TiTaSbO6 (space group P-1), V_O^{0}, O-rich
functional: ML-r²SCAN
defect formation energy: 4.57 eV

Rb6Ag6TeSeI8 (space group Ibca), V_Rb^{0}, Rb-rich
functional: ML-r2SCAN+rVV10
defect formation energy: 3.36 eV

La3In4B4N3 (space group I4/mmm), V_N^{0}, N-rich
functional: ML-r²SCAN
defect formation energy: 3.34 eV

Sr4BiInO8 (space group Cmmm), neutral Bi vacancy, Bi-rich
functional: ML-r²SCAN
defect formation energy: 8.14 eV